In place of calculations or measurements, all entries below give a machine-learned model's estimate of what the named method would yield. Some random noise has been added.

The ML-estimated r2SCAN+rVV10 impurity-modified work of separation for W(110) in contact with SiO2(111) (α-cristobalite structure) across an interface containing Cr at 5.7 atoms per nm² (remark: this method failed a lab check: a work of adhesion's change between two substrates) is 1.90 J/m2.
Going by ML-estimated r2SCAN, the film-substrate work of separation (including relaxation, with the impurity remaining on the surface where it is more stable) for Nb(110) in contact with Nb2O5(111) (B-type pentoxide structure) across an interface containing 6.9 atoms/nm² of Cl (remark: not checked against measurements) should be 0.1 J/m2.
Note that the ML-estimated HSE06 neutral binding energy (referenced to the two isolated neutral defects, positive if pairing is favoured) for interstitial Nb in the first coordination shell of an interstitial vanadium atom in zinc-blende BAs is 1.1 eV.
Within ML-estimated r2SCAN, the dopant segregation energy (positive if the dopant prefers the semiconductor interior to every interface site) for one Nb atom in an interstitial position at the interface between TaSi2 and Ge(110) (remark: an idealized interface) comes to -3.21 eV.
For the interfacial segregation energy for an interstitial F atom at the interface between Mo3Ge and Si(111) (remark: an idealized interface), the ML-estimated r2SCAN value is -1.56 eV.
Our ML-estimated HSE06 estimate of the pair dissociation energy (energy needed to split the neutral pair into isolated neutral defects) for Fe at an interstitial site and Be occupying one Ga site on neighbouring sites in GaAs is about 1.7 eV.
The entry for Sc at an interstitial site immediately neighbouring an extra Mn atom between lattice sites in bulk 2H-WS2 (remark: all defects neutral) records the ML-estimated HSE06 defect-defect binding energy as about 0.54 eV.
